Surrogate-model predictions

{"formula": "Fm-3m Ac(111) on Im-3m Ta(100)", "xc": "ML-estimated r2SCAN+rVV10", "interfacial work of separation [J/m²]": 2.51}
{"formula": "orthorhombic MoP2(010) grown on orthorhombic RuAs2(010)", "xc": "ML-estimated r2SCAN+rVV10", "remark": "this method failed a lab check: work of separation", "interfacial work of separation [J/m²]": 1.49}
{"formula": "tetragonal Ta2Si(101) grown on cubic V3Sb(100)", "xc": "ML-estimated r2SCAN+rVV10", "interfacial work of separation [J/m²]": 4.51}
{"formula": "Ba(110)/rock salt-structured VN(001)", "xc": "ML-estimated r2SCAN+rVV10", "remark": "this method has passed no lab check, and failed one on pairs that react", "interfacial work of separation [J/m²]": 1.33}
{"formula": "cubic ThTe(111) grown on hexagonal Mo2GaC(0001)", "xc": "ML-estimated r2SCAN+rVV10", "interfacial work of separation [J/m²]": 3.21}
{"formula": "Cu3Au(111)/CuAl2-structured W2B(101)", "xc": "ML-estimated r2SCAN+rVV10", "remark": "this method has passed no lab check, and failed one on pairs that react", "interfacial work of separation [J/m²]": 3.76}
{"formula": "Pmmn RuB2(001) on P-62m Pd2Si(11-21)", "xc": "ML-estimated r2SCAN+rVV10", "interfacial work of separation [J/m²]": 3.52}
{"formula": "Pm-3m YPd3(110) on I-42d CdGeAs2(100)", "xc": "ML-estimated r2SCAN+rVV10", "remark": "this method failed a lab check: work of separation", "interfacial work of separation [J/m²]": 2.39}
{"formula": "trigonal Ni2In3(0001) grown on cubic NdHg(110)", "xc": "ML-estimated r2SCAN+rVV10", "interfacial work of separation [J/m²]": 1.95}
{"formula": "P-6m2 MoC(10-10) on Fm-3m HoTe(100)", "xc": "ML-estimated r2SCAN+rVV10", "interfacial work of separation [J/m²]": 2.09}
{"formula": "Fm-3m DyH2(111) on P4/mmm FePd(101)", "xc": "ML-estimated r2SCAN+rVV10", "interfacial work of separation [J/m²]": 2.32}
{"formula": "Imma BaAg2(011) on Pnma Ni2Ge(001)", "xc": "ML-estimated r2SCAN+rVV10", "interfacial work of separation [J/m²]": 2.15}
{"formula": "hexagonal WS2(0001) grown on trigonal MgI2(0001)", "xc": "ML-estimated r2SCAN+rVV10", "interfacial work of separation [J/m²]": 0.24}
{"formula": "cubic UO3(100) grown on tetragonal Ba3In2O6(001)", "xc": "ML-estimated r2SCAN+rVV10", "interfacial work of separation [J/m²]": 1.35}
{"formula": "cubic VTc(110) grown on cubic Cr(110)", "xc": "ML-estimated r2SCAN+rVV10", "interfacial work of separation [J/m²]": 5.7}
{"formula": "orthorhombic CuTe(001) grown on monoclinic Y2SiO5(10-1)", "xc": "ML-estimated r2SCAN+rVV10", "remark": "this method failed a lab check: work of separation", "interfacial work of separation [J/m²]": 0.28}
{"formula": "cubic Sc4C3(110) grown on cubic Sr3BiN(110)", "xc": "ML-estimated r2SCAN+rVV10", "interfacial work of separation [J/m²]": 2.06}
{"formula": "monoclinic NbAs2(10-1) grown on rhombohedral InGaZnO4(11-20)", "xc": "ML-estimated r2SCAN+rVV10", "remark": "this method failed a lab check: work of separation", "interfacial work of separation [J/m²]": 0.88}
{"formula": "orthorhombic SiB3(010) grown on cubic PbS(110)", "xc": "ML-estimated r2SCAN+rVV10", "interfacial work of separation [J/m²]": 2.21}
{"formula": "cubic TmMg(110) grown on tetragonal TaP(103)", "xc": "ML-estimated r2SCAN+rVV10", "interfacial work of separation [J/m²]": 2.87}
{"formula": "cubic Nb3Pt(111) grown on hexagonal Tl(0001)", "xc": "ML-estimated r2SCAN+rVV10", "interfacial work of separation [J/m²]": 2.09}
{"formula": "Pb(001)/anti-CdI2-structured Nb2C(0001)", "xc": "ML-estimated r2SCAN+rVV10", "remark": "this method has passed no lab check, and failed one on pairs that react", "interfacial work of separation [J/m²]": 2.56}
{"formula": "Co(0001) on Ca-ended CaSnO3(010) (orthorhombic perovskite structure)", "xc": "ML-estimated r2SCAN+rVV10", "remark": "this method failed a lab check: a work of adhesion's change between two substrates", "interfacial work of separation [J/m²]": 1.18}
{"formula": "Pm-3m LaSn3(100) on P63/mcm Hf5Al3N(10-10)", "xc": "ML-estimated r2SCAN+rVV10", "interfacial work of separation [J/m²]": 2.29}